Approximate values from a learned model for possibly hypothetical materials.

orthorhombic manganese chromium iron phosphide (Mn<sub>3</sub>Cr<sub>2</sub>Fe<sub>5</sub>P<sub>5</sub>) (Cmc2<sub>1</sub>, orthorhombic)
functional: ML-r2SCAN
reflectivity for light of wavelength 450 nm: 49.3 %